Machine-learning estimates, not calculations

Pmmn Ag3Sn (100)/C2/c Cu6Sn5 (001) stack by surrogate r²SCAN+rVV10 -> interfacial work of separation 1.68 J m⁻²
Pnma NiSi(001) on I41/amd ThSiO4(110) by surrogate r²SCAN+rVV10 (remark: this method failed a lab check: work of separation) -> interfacial work of separation 1.91 J m⁻²
Fm-3m GdSb (100)/Pm-3n Mo3Ga (100) stack by surrogate r²SCAN+rVV10 -> interfacial work of separation 2.8 J m⁻²
C2/m NbAs2 (20-1)/Fm-3m ScSb (100) stack by surrogate r²SCAN+rVV10 -> interfacial work of separation 1.23 J m⁻²
P63mc CdSe(11-20) on Pnma MoO3(100) by surrogate r²SCAN+rVV10 -> interfacial work of separation 0.2 J m⁻²
Al3Sc (111) on a Mo-ended A15-structured Mo3Si (001) substrate by surrogate r²SCAN+rVV10 (remark: this method has passed no lab check, and failed one on pairs that react) -> interfacial work of separation 3.1 J m⁻²
I4/m Zr5Te4 (100)/P-4m2 Ga2AsP (112) [zincblende (110)] stack by surrogate r²SCAN+rVV10 (remark: this method failed a lab check: work of separation) -> interfacial work of separation 0.93 J m⁻²
I4/mcm Nb5Si3 (100)/Im-3m W (100) stack by surrogate r²SCAN+rVV10 -> interfacial work of separation 5.04 J m⁻²
Fm-3m Co (111)/Pnma TiSi (001) stack by surrogate r²SCAN+rVV10 -> interfacial work of separation 3.66 J m⁻²
Pnma NiSi (011)/P-6m2 WC (10-10) stack by surrogate r²SCAN+rVV10 -> interfacial work of separation 3.08 J m⁻²
Fm-3m PbS (100)/I-42d AgAlSe2 (101) stack by surrogate r²SCAN+rVV10 -> interfacial work of separation 0.49 J m⁻²
Pmmn Cu3Ge (100)/Pbcn Mo2C (010) stack by surrogate r²SCAN+rVV10 -> interfacial work of separation 3.81 J m⁻²
Pm-3m AuZn(111) on Fm-3m CdF2(111) by surrogate r²SCAN+rVV10 (remark: this method failed a lab check: work of separation) -> interfacial work of separation 0.76 J m⁻²
P212121 BaSiO3 (001)/Fm-3m CaS (100) stack by surrogate r²SCAN+rVV10 -> interfacial work of separation 0.59 J m⁻²
Pm-3m ErMg (111)/Pm-3m YMg (100) stack by surrogate r²SCAN+rVV10 -> interfacial work of separation 2.17 J m⁻²
P63mc Ru7B3 (11-20)/Fm-3m Pt (110) stack by surrogate r²SCAN+rVV10 -> interfacial work of separation 4.46 J m⁻²
I41md TaP(001) on P42/ncm AuI(001) by surrogate r²SCAN+rVV10 (remark: this method failed a lab check: work of separation) -> interfacial work of separation 1.91 J m⁻²
Ca(111) on Sn-ended CaSnO3(010) (orthorhombic perovskite structure) by surrogate r²SCAN+rVV10 (remark: this method failed a lab check: a work of adhesion's change between two substrates) -> interfacial work of separation 3.3 J m⁻²
P63/mmc PtSn(10-10) on P63/mmc Ti3AlC2(0001) by surrogate r²SCAN+rVV10 -> interfacial work of separation 3.39 J m⁻²
Pnnm InS (100)/P4mm BaTiO3 (100) stack by surrogate r²SCAN+rVV10 -> interfacial work of separation 0.71 J m⁻²
P63/mmc Ti3Al(10-10) on Fm-3m SrO(100) by surrogate r²SCAN+rVV10 (remark: this method failed a lab check: work of separation) -> interfacial work of separation 1.27 J m⁻²
I4/mmm Y2BiO2(001) on Fm-3m Au(110) by surrogate r²SCAN+rVV10 -> interfacial work of separation 2.97 J m⁻²
P63/mmc Co(0001) on Cmcm AgCuS(110) by surrogate r²SCAN+rVV10 (remark: this method failed a lab check: work of separation) -> interfacial work of separation 1.95 J m⁻²
Bi (0001) on a HfO2 (−111) (baddeleyite type) substrate by surrogate r²SCAN+rVV10 (remark: this method failed a lab check: a work of adhesion's change between two substrates) -> interfacial work of separation 0.41 J m⁻²